Neural-network predictions for materials that may not exist (not calculations)

ML-r2SCAN+rVV10 run on Cs₆K₄Th₅Ag₁₀Se₁₂O₈ in P-1 finished: mean electron effective mass = 0.4 electron masses
ML-r2SCAN+rVV10 run on K₂AgAsBr₆ in R-3 finished: mean electron effective mass = 0.4 electron masses
ML-HSE06 with spin-orbit coupling where it matters, over all directions run on Sr₂Ga₂O₅ in Ima2 finished: mean electron effective mass = 0.4 electron masses
ML-r2SCAN+rVV10 run on Li₃AtBr₂ in Cc finished: mean electron effective mass = 0.4 electron masses
ML-r2SCAN+rVV10 run on C₁₅H₁₆N₂O in P-1 finished: mean electron effective mass = 6 electron masses
ML-r2SCAN+rVV10 run on RbPtPaS3 in Cmcm finished: mean electron effective mass = 14 electron masses
ML-DFT-r2SCAN run on AgYSe₂ in I4₁/amd finished: mean electron effective mass = 0.26 electron masses
ML-r2SCAN+rVV10 run on C40H16Cl2N8O2 in C2 finished: mean electron effective mass = 4 electron masses
ML-r2SCAN+U+rVV10 run on In₃Mo₂Br₉ in Ima2 finished: mean electron effective mass = 2.0 electron masses
ML-r2SCAN+rVV10 run on K2TlAsI6 in R-3 finished: mean electron effective mass = 0.4 electron masses
ML-DFT-r2SCAN run on Tl₃PdF₇ in Cmcm finished: mean electron effective mass = 1.7 electron masses
ML-DFT-r2SCAN run on Al₂GaCoF₁₂ in P-1 finished: mean electron effective mass = 27 electron masses
ML-r2SCAN+U run on NiIn₂TiO₆ in R3 finished: mean electron effective mass = 0.5 electron masses
ML-r2SCAN+rVV10 run on K₇Sr₃Ge₂P₇ in P-42₁m finished: mean electron effective mass = 0.6 electron masses
ML-r2SCAN+rVV10 run on Tl₃ICl₂ in P2₁/m finished: mean electron effective mass = 0.4 electron masses
ML-r2SCAN+U run on MnAuO₃ in P2₁/m finished: mean electron effective mass = 1.6 electron masses